crystal & symmetry & system & theory & result \\
\hline
Mg$_2$HfTiRh$_4$ & P4/mmm, No. 123 & - & ML-r2SCAN & Im ε$_{inter}$ at ħω = 3 eV 15.1 \\
Na2Ga3SbO4 & Pnnm & - & ML-r²SCAN+U & F$_{vib}$ including zero-point energy at 298 K 15 meV per atom \\
ScCoPTe & P3m1, No. 156 & - & ML-r2SCAN & crystallographic density D$_x$ 5.35 g/cc \\
La$_8$Tm$_7$ScZn$_{32}$ & P4mm, No. 99 & - & ML-r2SCAN & L* value 82.7 \\
Mg$_6$CoP & R3m, No. 160 & - & ML-r2SCAN & ferromagnetic stabilization energy relative to the lowest competing magnetic order -9 meV per magnetic atom \\
CaYbAsCl & R3m & at 300 K & ML-r²SCAN+rVV10 & median heat-carrier speed 1.94 km s⁻¹ \\
TaSi$_2$MoO$_6$ & R3, No. 146 & - & ML-r²SCAN+U and HSE06 & k²_max (thickness-shear mode) 3.7 % \\
ScHf$_2$Sn & Cmcm, No. 63 & - & ML-r2SCAN & lowest plasmon excitation energy 15.5 eV \\
BaCaAg$_2$Se$_2$F$_2$ & P4mm, No. 99 & at 300 K & ML-r2SCAN & lattice thermal conductivity 0.93 W/mK \\
Ag$_2$WO$_2$ & P$\bar{3}$m1, No. 164 & - & ML-r2SCAN & total density of states (TDOS) at E$_F$ 0.267 per eV per atom \\
Tb$_4$Al$_2$Cu$_9$Pt$_3$O$_3$ & Cmcm, No. 63 & - & ML-r2SCAN & ω$_p$,max 4.23 eV \\
InTa$_2$Se$_4$ & R$\bar{3}$m, No. 166 & - & ML-r2SCAN & DOS at the Fermi level 0.433 per eV per atom \\